barium phosphide (Ba$_{3}$P$_{4}$) (space group Fdd2, orthorhombic), at 300 K by ML-r2SCAN+rVV10 => heat capacity at constant volume (C$_{v}$) 1.31 MJ/(m³ K)
P63/mmc Ti3SiC2(0001) on Fm-3m PbS(111) by ML-r2SCAN+rVV10 => shortest interatomic distance across the interface 2.38 angstrom
rubidium iron vanadium oxide (RbFe$_{3}$V$_{2}$O$_{10}$) (space group R3, rhombohedral) by ML-r2SCAN+U => V/N 14.0 Å³/atom
HfAgGa (space group P-62m) by ML-r²SCAN => root-mean-square Fermi velocity 3.33 ×10⁵ m/s
calcium aluminum telluride (CaAl$_{2}$Te$_{4}$) (space group P4/nbm, tetragonal) by ML-HSE06 => predicted band gap with SOC 1.77 eV
Y2Se (space group P4/nmm) by ML-r2SCAN+rVV10 => energy of zero-point lattice vibrations 24.8 meV per atom
potassium lithium mercury oxide (K$_{2}$Li$_{4}$HgO$_{5}$) (space group I4/mmm, tetragonal) by ML-r²SCAN => phonon free energy at 1000 K -253 meV per atom
strontium calcium technetium oxide (Sr$_{2}$CaTc$_{3}$O$_{9}$) (space group P2$_{1}$/c, monoclinic), at 300 K by ML-r²SCAN => median v$_{g}$ of heat-carrying phonons 3.35 km s⁻¹